Machine-learning estimates, not calculations

At the estimated r²SCAN+rVV10 level, P-6m2 MoP(10-11) on Pnnm CuSe2(010) shows an ideal work of separation of 1.93 J/m2.
At the estimated r²SCAN+rVV10 level, SrHCl(001) with a Co3O4(100) overlayer shows an ideal work of separation of 1.11 J/m2.
According to estimated r²SCAN+rVV10, Pt2B(0001) with a ScAl3(111) overlayer has an ideal work of separation of 4.39 J/m2.
At the estimated r²SCAN+rVV10 level, Cu(001) bonded to C-terminated antiperovskite-structured Ti3AlC(001) (remark: this method has passed no lab check, and failed one on pairs that react) shows an ideal work of separation of 2.87 J/m2.
At the estimated r²SCAN+rVV10 level, NbIr3(100) with a TbAs(100) overlayer shows an ideal work of separation of 3.24 J/m2.
According to estimated r²SCAN+rVV10, AgInTe2(110) with a ZnSe2(110) overlayer has an ideal work of separation of 0.7 J/m2.
According to estimated r²SCAN+rVV10, Th(111) with an YP(100) overlayer has an ideal work of separation of 1.6 J/m2.
At the estimated r²SCAN+rVV10 level, MoSi2(001) with a Hf(10-10) overlayer shows an ideal work of separation of 4.32 J/m2.